Fm-3m LiF(100) on F-43m InSb(110) by ML-r2SCAN+rVV10 with HSE06 band edges -> valence band offset ΔE_v (positive if lower in InSb) -5.11 eV
chalcopyrite-type CuPN2(110)/cubic Xe(100) interface by ML-r2SCAN+rVV10 with HSE06 band edges -> valence band offset ΔE_v (positive if lower in Xe) 2.18 eV